Estimates for ideal, clean interfaces

* film of D03 LaMg3(111) on triclinic Ca2V2O7(100): ML-r²SCAN+rVV10 (remark: this method failed a lab check: work of separation) work of separation per unit area 1.73 J/m^2
* film of Cd(0001) on LiTaO3(10−10) (lithium niobate type): ML-r²SCAN+rVV10 (remark: this method failed a lab check: a work of adhesion's change between two substrates) interface separation energy 0.45 J/m^2
* film of rhombohedral Bi4Se3(0001) on cubic GaSb(111)A: ML-r²SCAN+rVV10 (remark: this method failed a lab check: work of separation) work of separation per unit area 0.58 J/m^2
* film of tetragonal FePt(101) on pyrochlore Bi2Ru2O7(111): ML-r²SCAN+rVV10 work of separation per unit area 1.87 J/m^2
* P63/mmc Re(0001) on I4mm BaSrTi2O6(110) [perovskite (100)]: ML-r²SCAN+rVV10 (remark: this method failed a lab check: work of separation) work of separation per unit area 1.74 J/m^2
* film of tetragonal ZrH2(112) on MAX-phase Zr2InN(0001): ML-r²SCAN+rVV10 work of separation per unit area 2.45 J/m^2
* I4/mmm BaO2(001) on Immm Li2PdO2(001): ML-r²SCAN+rVV10 work of separation per unit area 0.91 J/m^2
* film of FeSi-type PdGa(100) on cubic C(100): ML-r²SCAN+rVV10 (remark: this method failed a lab check: work of separation) work of separation per unit area 2.58 J/m^2
* film of B2 TmTl(110) on cubic Laves phase YRh2(111): ML-r²SCAN+rVV10 work of separation per unit area 2.77 J/m^2
* Fm-3m Co2FeAl(110) on I-42d CaGeN2(001): ML-r²SCAN+rVV10 (remark: this method failed a lab check: work of separation) work of separation per unit area 2.6 J/m^2
* P63/mmc InGaO3(11-20) on I-42d ZnSiAs2(101): ML-r²SCAN+rVV10 work of separation per unit area 0.88 J/m^2
* Cmcm TiSi2(010) on Pnma Ca2Ge(100): ML-r²SCAN+rVV10 (remark: this method failed a lab check: work of separation) work of separation per unit area 1.28 J/m^2
* film of tetragonal InGaAs2(100) [zincblende (110)] on monoclinic As2S3(010): ML-r²SCAN+rVV10 work of separation per unit area 0.37 J/m^2
* film of cubic ScSb(100) on cubic LiI(100): ML-r²SCAN+rVV10 (remark: this method failed a lab check: work of separation) work of separation per unit area 0.65 J/m^2
* Ti(0001) on Zr-ended ZrB2(0001) (aluminium diboride structure): ML-r²SCAN+rVV10 (remark: this method has passed no lab check, and failed one on pairs that react) interface separation energy 4.26 J/m^2
* film of tetragonal CuAu(110) on cubic YMg(110): ML-r²SCAN+rVV10 work of separation per unit area 2.98 J/m^2
* C2/m TaAs2(20-1) on Im-3m Na(110): ML-r²SCAN+rVV10 work of separation per unit area 1.47 J/m^2
* Fd-3m ZrMo2(111) on Pm-3m TiIr3(110): ML-r²SCAN+rVV10 work of separation per unit area 5.78 J/m^2
* film of L12 ScRh3(110) on tetragonal AlGaAs2(100) [zincblende (110)]: ML-r²SCAN+rVV10 (remark: this method failed a lab check: work of separation) work of separation per unit area 3.42 J/m^2
* film of Td-TaIrTe4(001) on α-Al(100): ML-r²SCAN+rVV10 work of separation per unit area 0.47 J/m^2
* Cmcm CaTi2O4(001) on Fm-3m KBr(100): ML-r²SCAN+rVV10 (remark: this method failed a lab check: work of separation) work of separation per unit area 0.8 J/m^2
* film of face-centered cubic Pt(111) on cubic YIr2(111): ML-r²SCAN+rVV10 work of separation per unit area 4.67 J/m^2
* film of A15 W(110) on bcc Cr(110): ML-r²SCAN+rVV10 work of separation per unit area 4.37 J/m^2
* Fm-3m ScSb(100) on Fd-3m Ge(110): ML-r²SCAN+rVV10 (remark: this method failed a lab check: work of separation) work of separation per unit area 1.12 J/m^2
* P42/mnm SnO2(100) on P21/m V2O5(001): ML-r²SCAN+rVV10 work of separation per unit area 0.22 J/m^2
* film of cubic Co3O4(111) on monoclinic Nb2O5(100): ML-r²SCAN+rVV10 work of separation per unit area 1.51 J/m^2
* film of cubic NdSe(100) on tetragonal Mo2N(001): ML-r²SCAN+rVV10 work of separation per unit area 2.21 J/m^2
* film of cubic LuRh2(100) on rhombohedral perovskite LaCuO3(01-12): ML-r²SCAN+rVV10 work of separation per unit area 5.62 J/m^2
* film of orthorhombic KO(111) on α-GaF3(0001): ML-r²SCAN+rVV10 work of separation per unit area 0.92 J/m^2
* film of anti-ThCr2Si2-type La2BiO2(101) on cubic ScPd3(100): ML-r²SCAN+rVV10 work of separation per unit area 2.03 J/m^2
* film of cubic HoTl(111) on β-Mg2Si(111): ML-r²SCAN+rVV10 (remark: this method failed a lab check: work of separation) work of separation per unit area 1.38 J/m^2
* P63/mmc Ti(0001) on Pbam Ca2SnO4(010): ML-r²SCAN+rVV10 (remark: this method failed a lab check: work of separation) work of separation per unit area 4.7 J/m^2